A fitted model's guesses for materials that may not exist (not simulated directly):

With ML-r²SCAN, we obtain for ThSiPO2N3 (Cm, monoclinic) a predicted band-gap energy of 3.57 eV. Calculations on a La substitutional on Sr in Sr2Si (Pnma, orthorhombic) with ML-r2SCAN with HSE06 band edges (remark: further charges may be stable) yield a (+1/0) thermodynamic transition level above the valence band edge of 0.80 eV. With ML-r2SCAN+rVV10, we obtain for a (20-1) slab of HfNbS4 (C2/m, monoclinic) a work function of 5.33 eV. With ML-r²SCAN, we obtain for a (112) slab of NbCoAl (Cmcm, orthorhombic) a surface formation energy of 2.43 J/m^2.